Machine-learning estimates, not calculations

crystal  space group  case  theory  remark  result
zinc-blende GaAs  -  Ba_Ga-Te_As complex  ML-estimated HSE06  shallow levels aren't counted  E(+1/0) − E_VBM 0.1 eV
α-quartz SiO2  -  Cd replacing a Si atom paired with substitutional Ga on the O sublattice  ML-HSE06  shallow levels aren't counted  transition level above valence band (0/-1) 3.91 eV
HfZrO4  Pc  Fe substituting for Zr paired with an extra K atom between lattice sites at nearest-neighbour distance, an ordered alloy  ML-predicted HSE06  shallow levels aren't counted  location of ε(0/-1) above the valence band edge 2.97 eV
bulk 2H-MoS2  -  Ni occupying one Mo site directly beside one W atom in place of a host Mo atom  surrogate HSE06  shallow levels aren't counted  position of the -2/-3 level above the VBM 1.4 eV
wurtzite GaN  P63mc  single W atom replacing Ga directly beside Te at a site normally held by N  estimated HSE06  shallow levels aren't counted  thermodynamic +4/+3 level above the valence band 0.67 eV
MgO  Fm-3m  F-on-O substitution in the first coordination shell of Sn occupying one Mg site  estimated HSE06  shallow levels aren't counted  +1/0 level, VBM-referenced 5.88 eV
α-Al2O3  -  complex of Ge occupying one Al site and an extra F atom between lattice sites at nearest-neighbour separation  ML-HSE06  shallow levels aren't counted  0/-2 level, VBM-referenced 5.85 eV
h-BN  P63/mmc  Al_B-O_N complex  ML-estimated HSE06  shallow levels aren't counted  transition level above valence band (+1/0) 3.58 eV
tungstenite (WS2)  P63/mmc  empty S lattice site adjacent to Be occupying one W site  surrogate HSE06  shallow levels aren't counted  ε(-1/-2) − E_V 1.03 eV
4H-SiC  -  nearest-neighbour configuration of Ge on the C sublattice and the H_i defect  ML-predicted HSE06  shallow levels aren't counted  +1/-1 charge-state transition energy above the VBM 1.88 eV
polar orthorhombic HfO2  -  Lu substituting for Hf immediately neighbouring Ti on the Hf sublattice  ML-predicted HSE06  shallow levels aren't counted  ε(-2/-3) − E_V 5.37 eV
rutile TiO2  P42/mnm  Ag-on-Ti substitution and the K_Ti substitutional defect side by side  ML-HSE06  shallow levels aren't counted  transition level above valence band (-2/-4) 1.27 eV
germanium  -  complex of a N_Ge substitution and interstitial Ni  ML-HSE06  shallow levels aren't counted  transition level above valence band (+1/-1) 0.15 eV
bixbyite In2O3  -  P_O-S_O pair  ML-estimated HSE06  shallow levels aren't counted  ε(+3/+1) − E_V 1.59 eV
cuprite Cu2O  -  P_O substitutional defect and the K_i defect on neighbouring sites  ML-estimated HSE06  shallow levels aren't counted  +1/0 charge-state transition energy above the VBM 0.22 eV
rutile SnO2  -  extra Cl atom between lattice sites next to Te occupying one O site  ML-estimated HSE06  shallow levels aren't counted  +5/+3 thermodynamic level (from VBM) 0.36 eV